A fitted model's guesses for real and hypothetical materials (not calculations).

We ran ML-r²SCAN on Y3Pu2Zr6UN14 (P4/mmm) and found that its formation energy is -1.82 eV/atom.
When ScZr3Mo4 (P-1) is calculated with ML-r²SCAN, the formation energy is -0.01 eV/atom.